Estimates, from a fitted model

Na3TeCl5's room-temperature ML-estimated Debye temperature is 170 K.
iron silver arsenide (Fe2AgAs2) datasheet
ML-estimated compression modulus (typ.): 97 gigapascals
"Bi1.77Sb0.23Te3","ML-estimated forbidden gap","0.11 eV"
"Sr3Br5F13","ML-estimated elastic constant C11","48.0 gigapascals"